Machine-learning estimates, not calculations

surrogate r²SCAN+rVV10 predicts that LaCuO₃ (112̄0) [R3̄c] grown on Ir₂Si (001) [Pnma] has a work of separation of 2.7 J/m².
surrogate r²SCAN+rVV10 predicts that Ba₂Nb₅O₉ (001) [P4/mmm] grown on ZnIn₂Te₄ (100) [I4̄] (remark: this method failed a lab check: work of separation) has a work of separation of 0.9 J/m².
surrogate r²SCAN+rVV10 predicts that Ta₅Si₃ (101) [I4/mcm] grown on YB₆ (111) [Pm3̄m] has a work of separation of 3.4 J/m².
surrogate r²SCAN+rVV10 gives KF (100) [Fm3̄m] grown on ZrS₃ (001) [P2₁/m] a work of separation of 0.2 J/m².
surrogate r²SCAN+rVV10 gives BaAgP (0001) [P6₃/mmc] grown on LaNbO₄ (221̄) [C2/c] a work of separation of 0.6 J/m².
surrogate r²SCAN+rVV10 gives Al3Sc(111) on V2O5(001) (shcherbinaite structure) (remark: this method failed a lab check: a work of adhesion's change between two substrates) a work of separation of 2.7 J/m².
surrogate r²SCAN+rVV10 predicts that NdPt₂ (110) [Fd3̄m] grown on RbBr (110) [Fm3̄m] (remark: this method failed a lab check: work of separation) has a work of separation of 0.6 J/m².
surrogate r²SCAN+rVV10 gives BaCeO₃ (001) [Pnma] grown on CuI (110) [F4̄3m] a work of separation of 0.9 J/m².
surrogate r²SCAN+rVV10 gives BaAg₅ (112̄1) [P6/mmm] grown on MgWO₄ (010) [P2/c] (remark: this method failed a lab check: work of separation) a work of separation of 0.6 J/m².
surrogate r²SCAN+rVV10 predicts that P6/mmm NbAu2(11-20) on P6/mmm TiB2(10-12) has a work of separation of 3.8 J/m².
surrogate r²SCAN+rVV10 predicts that TiSb₂ (101) [I4/mcm] grown on Ni₃Sn₄ (100) [C2/m] has a work of separation of 2.4 J/m².
surrogate r²SCAN+rVV10 predicts that Os (0001) [P6₃/mmc] grown on TlBiTe₂ (0001) [R3̄m] (remark: this method failed a lab check: work of separation) has a work of separation of 1 J/m².